Approximate values: calculated results with some random noise added.

Using approximate r²SCAN, we find that the change in the band discontinuities ΔEv and ΔEc (In0.5Al0.5As minus In0.5Ga0.5As) for substitutional Sb on the As site at the In0.5Al0.5As/In0.5Ga0.5As(001) interface (1.44×10¹⁴ cm⁻²) is about 0.01 eV.
We consider As_i diffusion in ZrO2 (P2_1/c, monoclinic, 5+ charge state), for which the approximate HSE06 migration energy (Em) parallel to [1 0 1] is about 1.91 eV.
Q: What is the approximate PBE0 complex binding energy for (C_N-Zr_Al)[+4] from C_N[+3] + Zr_Al[+1] (positive = bound) for a defect pair of a substitutional zirconium impurity at the aluminum site and a substitutional carbon impurity at the nitrogen site in 2H-AlN (remark: C_N–Zr_Al(+4) may not be converged)? A: about -0.93 eV.
Approximate HSE06 | Se in place of Ge or Si at the interface of Ge on Si(111) (1.95×10¹⁴ per cm²) | E(impurity in Ge) − E(impurity in Si) | about 0.1 eV
Modelling iron substituted for gallium or indium at the interface between In0.25Ga0.75N and the GaN(0001) substrate (2.85×10¹⁴ cm⁻²) (remark: a nearly equal site gives another shift) with approximate HSE06, one finds that the E_seg (relative to bulk GaN) is 0.0 eV.
Within the approximate r²SCAN approximation, the E_seg (relative to bulk AlN) for Bi in place of N at the interface of AlN on GaN(0001) (2.85×10¹⁴ per cm²) takes the value about -2.09 eV.
The predicted migration energy (Em) parallel to [0 0 1] for migration of the In_Zr–Va_Zr pair in ZrO2 (P2_1/c, monoclinic, 5- charge state) (remark: The guest and the vacancy have formal charges of one sign, so they may repel, and be kept together only by the definition), using approximate HSE06, is about 2.4 eV.
The interface segregation energy E_seg with respect to bulk Si for As replacing Ge or Si at the interface between Si0.5Ge0.5 and the Si(110) substrate (1.19×10¹⁴ cm⁻²) (remark: the alloy is an ordered stand-in), according to approximate r²SCAN, is 0.04 eV.
Based on approximate r2SCAN+rVV10 with HSE06 band edges, the n-type SBH for the cubic ScAs(100)/hexagonal K3P(10-11) interface (remark: this method failed a lab check: a barrier's change between two metals on one substrate) is estimated at about 0.78 eV.
